Zr8NbC7 in Pc by ML-r2SCAN => reflectance at a wavelength of 650 nm 46 %
Ta₆Ge in No. 156 by ML-r2SCAN => reflectance at a wavelength of 650 nm 58 %
Mg₂Cu₄Ga₃ in No. 12 by ML-r2SCAN => reflectance at a wavelength of 650 nm 67 %
TiZrPt in No. 129 by ML-r2SCAN => reflectance at a wavelength of 650 nm 62 %